Estimates for ideal, clean interfaces

estimated r²SCAN+rVV10 run on hexagonal WC (10-10)/pyrite-type PtAs2 (100) (remark: this method failed a lab check: work of separation) finished: work of separation = 2.2 J/m²
estimated r²SCAN+rVV10 run on orthorhombic ZrPtGe (001)/monoclinic Ta2O5 (110) (remark: this method failed a lab check: work of separation) finished: work of separation = 1.5 J/m²